Ga3PdSr [Cmcm] by ML-r2SCAN+rVV10 -> longitudinal elastic wave velocity (vl) 4.41 km s⁻¹
face-centered cubic Th (100) deposited on CoTmP2 (100) (P-4m2) [zincblende (110)] by ML-r2SCAN+rVV10 -> interface dipole -0.64 eV
CdZn3S4 [P-43m], N on S's site by ML-HSE06 (remark: further charges may be stable) -> (0/-) level's depth below the conduction band minimum 2.44 eV
Al0.3125Ga0.6875As0.9375Sb0.0625/AlAsSb (Sb content 50%) heterojunction grown on GaAs(110) by ML-HSE06+SOC -> estimated Eg(Al0.3125Ga0.6875As0.9375Sb0.0625) 1.59 eV